Machine-learning estimates, not calculations

Formula  Method  Remark  Work of separation [J/m²]
cobalt aluminide (110) (Pm-3m)/zinc tin arsenide (110) (I-42d) interface  surrogate r²SCAN+rVV10  this method failed a lab check: work of separation  1.97
scandium(0001) bonded to layered boron nitride-type boron nitride (0001)  surrogate r²SCAN+rVV10  this method failed its lab check  0.39
Cmcm Y3Ge4(001) on Pnma PdSi(111)  surrogate r²SCAN+rVV10  -  2.06
titanium aluminide (001) (P4/mmm)/Cu6Sn5(110) (C2/c) interface  surrogate r²SCAN+rVV10  -  3.83
indium bismuthide (001) (P4/nmm)/silver(110) (Fm-3m) interface  surrogate r²SCAN+rVV10  -  1.07
NbIr3(100) (Pm-3m)/lanthanum bismuthide (100) (Fm-3m) interface  surrogate r²SCAN+rVV10  -  2.67
hafnium oxide (110) (Fm-3m)/barium titanate (11-20) (R3m) interface  surrogate r²SCAN+rVV10  -  2.01
cadmium sulfide (0001)A (P6_3mc)/chromia(0001) (R-3c) interface  surrogate r²SCAN+rVV10  -  0.82
lithium selenide (111) (Fm-3m)/magnesium silicon nitride (010) (Pna2_1) interface  surrogate r²SCAN+rVV10  -  1.01
KInTe2(100) (I4/mcm)/CaCd2P2(0001) (P-3m1) interface  surrogate r²SCAN+rVV10  -  0.45
neodymium monoselenide (100) (Fm-3m)/YGa2(10-11) (P6/mmm) interface  surrogate r²SCAN+rVV10  -  1.32
Ba2ZrS4(001) (I4/mmm)/strontium oxide (100) (Fm-3m) interface  surrogate r²SCAN+rVV10  -  0.57